formula & method & remark & formation energy [eV/atom] \\
\hline
Ti$_{18.4}$W$_{8.4}$Bi$_{4.4}$O$_{68.8}$ glass & ML-r2SCAN+rVV10 & a learned potential made the glass & -2.74 \\
Hf$_{20.7}$Al$_{11.3}$Ga$_7$O$_{44.4}$N$_{16.4}$ glass & ML-r2SCAN+rVV10 & a learned potential made the glass & -2.76 \\
amorphous Sb27Ge45S28 & ML-r2SCAN+rVV10 & a learned potential made the glass & -0.01 \\
amorphous (Ga$_{2}$O$_{3}$)$_{0.299}$(ZnO)$_{0.403}$(SnO$_{2}$)$_{0.299}$ & ML-r2SCAN+rVV10 & a learned potential made the glass & -1.82 \\
amorphous Ca57Zr24Ta19 & ML-r²SCAN & a learned potential made the glass & 0.27 \\
Ti$_{15.7}$Hf$_{14}$La$_{4.4}$O$_{65.9}$ glass & ML-r2SCAN+rVV10 & a learned potential made the glass & -3.57 \\
amorphous Si42K26P23B9 oxide & ML-r2SCAN+rVV10 & a learned potential made the glass & -2.67 \\
Al$_{24.6}$Y$_{19.3}$O$_{36.4}$N$_{19.6}$ glass & ML-r2SCAN+rVV10 & a learned potential made the glass & -2.77 \\
Sn$_{22.4}$La$_{4.8}$P$_{3.7}$Al$_{3.1}$O$_{66}$ glass & ML-r2SCAN+rVV10 & a learned potential made the glass & -2.21 \\
AlH glass (atomic ratio Al:H = 43:57, mass density 2.170 g cm⁻³) & ML-r2SCAN+rVV10 & a learned potential made the glass & -0.09 \\
amorphous Sn65W23Ga12 oxide & ML-r2SCAN+rVV10 & a learned potential made the glass & -1.88 \\
GeTeS glass (atomic ratio Ge:Te:S = 37:39:24) & ML-r2SCAN+rVV10 & a learned potential made the glass & -0.05 \\
amorphous Fe9Se62S29 & ML-r2SCAN+rVV10 & a learned potential made the glass & 0.00 \\
amorphous Si44Te44Se12 & ML-r2SCAN+rVV10 & a learned potential made the glass & -0.02 \\
GeTeS glass (atomic ratio Ge:Te:S = 34:41:25) & ML-r2SCAN+rVV10 & a learned potential made the glass & -0.07 \\
Zr$_{17.9}$Si$_{6.7}$Y$_{5.3}$La$_{5.3}$O$_{64.9}$ glass & ML-r2SCAN+rVV10 & a learned potential made the glass & -3.60 \\